Machine-learning estimates, not calculations

ML-predicted r2SCAN gives C interstitial migration in α-quartz SiO2 (P3221) (net charge +4) a migration barrier of 1.47 eV. ML-predicted HSE06 predicts that V_Si-mediated As_Si diffusion in 4H-SiC (P63mc) (singly negative) has a migration barrier of 4.29 eV. ML-estimated r2SCAN gives Ag interstitial migration in cuprite Cu2O (Pn-3m) (singly positive) a migration barrier of 0.29 eV. estimated r2SCAN gives Ge interstitial migration in monoclinic ZrO2 (P21/c) (doubly positive) a migration barrier of 2.87 eV. estimated HSE06 gives As interstitial migration in rutile SnO2 (P42/mnm) (singly positive) a migration barrier of 0.74 eV. ML-HSE06 predicts that Hf interstitial migration in orthorhombic YF3 (Pnma) (doubly positive) has a migration barrier of 1.98 eV. surrogate HSE06 gives Ru interstitial migration in bixbyite In2O3 (Ia-3) (singly positive) a migration barrier of 1.59 eV. ML-r2SCAN predicts that Mo interstitial migration in zinc-blende BAs (F-43m) (singly positive) has a migration barrier of 1.75 eV. estimated r2SCAN predicts that Mo interstitial migration in zinc-blende ZnTe (F-43m) (singly positive) has a migration barrier of 0.97 eV. ML-r2SCAN predicts that V_Ga-mediated Zn_Ga diffusion in β-Ga2O3 (C2/m) (triply negative) has a migration barrier of 2.2 eV. surrogate r2SCAN predicts that N interstitial migration in monoclinic HfO2 (P21/c) (singly positive) has a migration barrier of 2.3 eV. surrogate HSE06 gives Pt interstitial migration in rutile GeO2 (P42/mnm) (singly positive) a migration barrier of 0.77 eV. surrogate r2SCAN gives F interstitial migration in θ-Al2O3 (C2/m) (singly positive) a migration barrier of 1.35 eV. estimated r2SCAN predicts that H interstitial migration in rhombohedral LaAlO3 (R-3c) (singly negative) has a migration barrier of 0.92 eV. estimated r2SCAN gives N interstitial migration in zinc-blende InP (F-43m) (triply negative) a migration barrier of 1.6 eV. ML-predicted r2SCAN predicts that Si interstitial migration in rhombohedral YOF (R-3m) (doubly negative) has a migration barrier of 1.59 eV.